Crystal, Symmetry, Theory, Estimated energy band gap [eV]
Nb6Ca3O11, P-3m1, ML-DD-RSH-CAM with spin-orbit coupling, 1.63
NbSnSrAgO6, F-43m, ML-G0W0 with spin-orbit coupling, 4.36
VCuRb2Te4, Fddd, ML-HSE06, 1.14
Nb3RbO8, Pmmn, ML-HSE06, 4.24